ML estimates for possibly hypothetical materials:

When P6/mmm HfB2(10-11) on P4/nmm NdOBr(001) is calculated with ML-r2SCAN+rVV10 (remark: this method failed a lab check), the interface separation energy is 0.37 J m⁻².

When cubic Fe (110) deposited on InSe (0001) [P63/mmc] is calculated with ML-r2SCAN+rVV10 (remark: this method failed a lab check), the interface separation energy is 1.26 J m⁻².